MgYCuTe$_3$ (P2$_1$/m, monoclinic), (10$\bar{1}$)-oriented surface, from the bulk band edges
functional: ML-HSE
valence band maximum below the vacuum level: 4.73 eV